Estimates, from a fitted model

Each compound, then its ML-estimated fundamental gap [eV]
Na<sub>2</sub>CdSi<sub>2</sub>S<sub>6</sub>: 3.26
Ag3DyCs2S4: 2.38
RbZnNdSe3: 2.48
hexagonal Fe<sub>1.896</sub>Ga<sub>2.844</sub>Na<sub>1.14</sub>O<sub>12</sub>Si<sub>1.23</sub>Sr<sub>1.83</sub> (P6<sub>3</sub>/m, no. 176): 2.65
Cs<sub>4</sub>HgCl<sub>6</sub>: 4.35
Cs<sub>2</sub>AgSb<sub>0.98</sub>Ta<sub>0.02</sub>Br<sub>6</sub>: 2.15
KSb<sub>5</sub>PbO<sub>9</sub>: 2.67
Eu<sub>1.6</sub>Dy<sub>0.4</sub>O<sub>3</sub>: 3.90
Cd4In6SnHgTe15: 1.04
NiH4(IO)2: 2.73
Al0.97Ga0.03P: 2.50
SnCo<sub>2</sub>O<sub>3</sub>F<sub>2</sub>: 3.11
AgGeAsS: 1.35
KLi<sub>2</sub>Sb: 1.49
Bi<sub>0.1</sub>Sb<sub>1.9</sub>WO<sub>6</sub>: 2.48
BaPd<sub>2</sub>S<sub>3</sub>: 1.39
CaMnMoO<sub>6</sub>: 1.95
Zn<sub>0.9</sub>Ni<sub>0.1</sub>O: 3.28
Cd3Te2F0.4Cl1.6: 2.42
KRbTiO<sub>3</sub>: 4.13
Li<sub>0.98</sub>Tl<sub>0.02</sub>NbIn<sub>0.01</sub>O<sub>3</sub>: 3.74
ordered AlSi<sub>0.5</sub>Ge<sub>0.5</sub>Se<sub>3</sub>: 2.30
FeAgSi<sub>2</sub>O<sub>6</sub>: 2.36
CuIn<sub>2</sub>Se<sub>4</sub>: 0.98
Zn0.49Ga2Mn0.51Se4: 2.45
Ca<sub>3</sub>Sc<sub>2</sub>O<sub>6</sub>: 5.44
Sr<sub>0.9</sub>Ho<sub>0.1</sub>SeO: 1.88
B<sub>2</sub>Cl<sub>12</sub>K<sub>4</sub>Mg: 6.27
Pnma HoCr0.4Fe0.6O3: 1.91
orthorhombic Hf<sub>1.59</sub>Ti<sub>0.41</sub>O<sub>4</sub> (Pbcn, no. 60): 3.76
Zn<sub>3</sub>As<sub>2</sub>S<sub>8</sub>: 2.39
Zn<sub>0.05</sub>Cd<sub>0.95</sub>SnAs<sub>2</sub>: 0.30